junction between GaAs0.9375P0.0625 and Al0.3125Ga0.6875As0.625P0.25Sb0.125, coherently strained to (001)-oriented Al0.5Ga0.5As by ML-HSE06 + SOC (remark: this method failed a lab check) → CBO (Al0.3125Ga0.6875As0.625P0.25Sb0.125 relative to GaAs0.9375P0.0625) 0.29 eV
junction between In0.5Ga0.5As0.0625Sb0.9375 and gallium antimonide, coherently strained to (001)-oriented AlP0.75Sb0.25 by ML-HSE06 + SOC (remark: this method failed a lab check) → CBO (GaSb relative to In0.5Ga0.5As0.0625Sb0.9375) 0.31 eV